ML estimates for materials that may not exist

At the ML-r2SCAN level, a dilute Pt solute in Ir in No. 194 shows a heat of solution from its element of 0.3 eV.
According to ML-r2SCAN, Cs3Li2CuSeS2 in No. 8 has an estimated band gap of 1.8 eV.